ML-HSE06 gives amorphous Sb60Se36Ga4 (remark: a learned potential made the glass) an estimated band gap excluding tail states of 1.4 eV.
ML-HSE06 predicts that tantalum silicon titanium oxide glass (Ta₀.₅₂Si₀.₄₃Ti₀.₀₅O₂.₂₆) (remark: a learned potential made the glass) has an estimated band gap (tail states included) of 4.9 eV.
ML-r2SCAN predicts that silicon aluminum strontium oxide glass (Si₀.₇₃Al₀.₂₄Sr₀.₀₃O₁.₈₅) (remark: a learned potential made the glass) has an estimated band gap (tail states included) of 4.8 eV.
ML-r2SCAN+D3 gives Se-Ge-Te-Si-Ga glass (15 at.% Ge, 9 at.% Te, 8 at.% Si and 8 at.% Ga, balance Se) (remark: a learned potential made the glass) an estimated band gap excluding tail states of 1.6 eV.
ML-HSE06 gives silicon titanium lanthanum oxide glass (Si₀.₇Ti₀.₂₁La₀.₀₉O₁.₉₅₅) (remark: a learned potential made the glass) an estimated band gap (tail states included) of 4.8 eV.
ML-HSE06 predicts that amorphous Se93Mg7 oxide (remark: a learned potential made the glass) has an estimated band gap (tail states included) of 4.2 eV.
ML-r2SCAN predicts that silicon aluminum lanthanum oxide glass (Si₀.₅₃Al₀.₄₃La₀.₀₄O₁.₇₆₅) (remark: a learned potential made the glass) has an estimated band gap (tail states included) of 4.4 eV.
ML-r2SCAN+D3 predicts that amorphous Ge40Te10Se50 (remark: a learned potential made the glass) has an estimated band gap excluding tail states of 1.4 eV.
ML-HSE06 predicts that SiTaON glass (30.8 at.% Si, 3.4 at.% Ta, 57.3 at.% O and 8.6 at.% N) (remark: a learned potential made the glass) has an estimated band gap (tail states included) of 4.0 eV.
ML-r2SCAN predicts that silicon magnesium oxide glass (Si₀.₅₆Mg₀.₄₄O₁.₅₆) (remark: a learned potential made the glass) has an estimated band gap (tail states included) of 4.3 eV.
ML-r2SCAN+D3 predicts that S-Te-Ge-Si glass (26 at.% Te, 20 at.% Ge and 15 at.% Si, balance S) (remark: a learned potential made the glass) has an estimated band gap excluding tail states of 1.6 eV.
ML-HSE06 gives SiTaAlON glass (21.36 at.% Si, 10.52 at.% Ta, 0.99 at.% Al, 60.42 at.% O and 6.71 at.% N) (remark: a learned potential made the glass) an estimated band gap (tail states included) of 4.0 eV.
ML-r2SCAN gives GeAlTaON glass (22.5 at.% Ge, 12.4 at.% Al, 2.6 at.% Ta, 47.5 at.% O and 15 at.% N) (remark: a learned potential made the glass) an estimated band gap (tail states included) of 2.9 eV.
ML-r2SCAN+D3 predicts that amorphous As8S92 (remark: a learned potential made the glass) has an estimated band gap excluding tail states of 2.4 eV.
ML-r2SCAN predicts that silicon aluminum scandium oxide glass (Si₀.₄₇Al₀.₄₅Sc₀.₀₈O₁.₇₃₅) (remark: a learned potential made the glass) has an estimated band gap (tail states included) of 4.4 eV.
ML-r2SCAN predicts that amorphous As79Sc16Ti5 oxide (remark: a learned potential made the glass) has an estimated band gap (tail states included) of 3.3 eV.
ML-r2SCAN predicts that amorphous Sb91Al9 oxynitride with 10% N (remark: a learned potential made the glass) has an estimated band gap (tail states included) of 2.3 eV.
ML-r2SCAN+D3 gives Se-Ge-Sb glass (37 at.% Ge and 8 at.% Sb, balance Se) (remark: a learned potential made the glass) an estimated band gap excluding tail states of 1.5 eV.
ML-HSE06 predicts that YSiAlON glass (21.1 at.% Y, 11.9 at.% Si, 5.4 at.% Al, 57.9 at.% O and 3.7 at.% N) (remark: a learned potential made the glass) has an estimated band gap (tail states included) of 4.9 eV.
ML-r2SCAN+D3 gives amorphous Si20Sb3Se77 (remark: a learned potential made the glass) an estimated band gap excluding tail states of 1.9 eV.
ML-r2SCAN+D3 predicts that Sb-Si glass (23 at.% Si, balance Sb) (remark: a learned potential made the glass) has an estimated band gap excluding tail states of 1.1 eV.
ML-r2SCAN predicts that amorphous As66Y34 oxide (remark: a learned potential made the glass) has an estimated band gap (tail states included) of 3.6 eV.
ML-HSE06 predicts that TaSiYScON glass (15.6 at.% Ta, 13.4 at.% Si, 6.2 at.% Y, 1.1 at.% Sc, 38.3 at.% O and 25.5 at.% N) (remark: a learned potential made the glass) has an estimated band gap (tail states included) of 3.5 eV.
ML-HSE06 gives amorphous Te86Sc14 oxynitride with 35% N (remark: a learned potential made the glass) an estimated band gap (tail states included) of 2.6 eV.